Estimated by a model fitted to DFT

Within ML-HSE06, a single Re atom replacing Hf and an extra H atom between lattice sites side by side in hafnon, HfSiO4 (remark: shallow levels aren't counted) is found to have a transition level for +1/0 relative to the VBM of 4.09 eV. Within ML-predicted HSE06, Na at a site normally held by Ga adjacent to Na substituting for Ga in wurtzite GaN in P63mc (remark: shallow levels aren't counted) is found to have a transition level above valence band (-2/-3) of 1.55 eV. A Sr atom occupying a La site next to a Fe atom at an interstitial site in hexagonal La2O3 was studied in ML-predicted HSE06 (remark: shallow levels aren't counted), where its -1/-3 charge-state transition energy above the VBM equals 5.22 eV. Nb on the Ce site paired with Ti at a Ce site in fluorite CeO2 was studied in surrogate HSE06 (remark: shallow levels aren't counted), where its +3/+2 charge-state transition energy above the VBM equals 0.6 eV. Within ML-HSE06, the nearest-neighbour pair of a single Ga atom replacing Si and substitutional P on the O site in α-quartz SiO2 (remark: shallow levels aren't counted) is found to have a thermodynamic +1/0 level above the valence band of 2.69 eV. Within estimated HSE06, a vacancy left by a missing N atom directly beside a vacancy left by a missing N atom in wurtzite AlN (remark: shallow levels aren't counted) is found to have a +1/0 level, VBM-referenced of 3.74 eV. The P_Si-H_i pair in silicon was studied in ML-HSE06 (remark: shallow levels aren't counted), where its +2/0 ionization level above the VBM equals 0.08 eV. Within estimated HSE06, substitutional Hf on the Zn sublattice next to W in place of one Zn atom in zinc-blende ZnSe (remark: shallow levels aren't counted) is found to have a position of the +2/+1 level above the VBM of 1.64 eV. Al substituting for Zr and the Fe_i defect side by side in monoclinic ZrO2 was studied in ML-HSE06 (remark: shallow levels aren't counted), where its position of the +2/+1 level above the VBM equals 1.99 eV. The In_Ge-Sn_Ge pair in rutile GeO2 was studied in ML-HSE06 (remark: shallow levels aren't counted), where its 0/-1 ionization level above the VBM equals 0.37 eV. The Ga_C-S_C pair in 3C-SiC was studied in estimated HSE06 (remark: shallow levels aren't counted), where its transition level for +2/+1 relative to the VBM equals 0.44 eV. The Be_Ga-C_Ga complex in monoclinic Ga2O3 was studied in surrogate HSE06 (remark: shallow levels aren't counted), where its thermodynamic charge transition level (+2/+1) from the valence band equals 0.58 eV. Within estimated HSE06, a complex of a N_O substitution and substitutional N on the O sublattice in monoclinic HfO2 in P21/c (remark: shallow levels aren't counted) is found to have a transition level above valence band (+1/-2) of 2.59 eV. Within ML-HSE06, a nearest-neighbor pair of a P_O substitution and magnesium replacing a gallium atom in crystalline InGaZnO4, with Ga and Zn ordered in rows (remark: shallow levels aren't counted) is found to have a -1/-2 level, VBM-referenced of 2.69 eV. Within ML-estimated HSE06, a complex of B at a site normally held by In and As on the In sublattice at nearest-neighbour separation in zinc-blende InP in F-43m (remark: shallow levels aren't counted) is found to have a thermodynamic charge transition level (+1/0) from the valence band of 0.85 eV. A complex of substitutional Zr on the W site and a single Si atom replacing W at nearest-neighbour separation in tungstenite (WS2) in P63/mmc was studied in ML-predicted HSE06 (remark: shallow levels aren't counted), where its 0/-1 thermodynamic level (from VBM) equals 0.07 eV. Within ML-estimated HSE06, the Sn_Al-H_i complex in α-Al2O3 (remark: shallow levels aren't counted) is found to have a transition level above valence band (0/-1) of 6.48 eV. Within ML-estimated HSE06, Ag at a site normally held by C directly beside Al on the C sublattice in diamond (remark: shallow levels aren't counted) is found to have a transition level above valence band (0/-1) of 2.13 eV. Within surrogate HSE06, Ag occupying one Zr site with Ti on the Hf sublattice as its nearest neighbour in Hf0.5Zr0.5O2 in hafnia's polar orthorhombic form, with Hf and Zr in alternate (001) planes (remark: shallow levels aren't counted) is found to have a -4/-5 charge-state transition energy above the VBM of 5.56 eV. Within ML-estimated HSE06, the Ga_Y-Se_O complex in bixbyite Y2O3 (remark: shallow levels aren't counted) is found to have a transition level for 0/-2 relative to the VBM of 5.08 eV. Within ML-estimated HSE06, N on S's site next to Y on Mo's site in bulk 2H-MoS2 (remark: shallow levels aren't counted) is found to have a ε(-2/-3) above the valence band maximum of 1.31 eV. Within ML-HSE06, the As-on-Ge substitution as a nearest neighbour of substitutional Te on the Ge site in diamond-cubic Ge in Fd-3m (remark: shallow levels aren't counted) is found to have a location of ε(+2/+1) above the valence band edge of 0.21 eV. Within estimated HSE06, a single Ga atom replacing O paired with substitutional N on the O site at nearest-neighbour distance in MgO in Fm-3m (remark: shallow levels aren't counted) is found to have a (+2/0) level measured from the valence band maximum of 3.04 eV. Within surrogate HSE06, a complex of the Be_Sn substitutional defect and the O_i defect at nearest-neighbour separation in rutile SnO2 in P42/mnm (remark: shallow levels aren't counted) is found to have a transition level above valence band (+1/0) of 0.8 eV.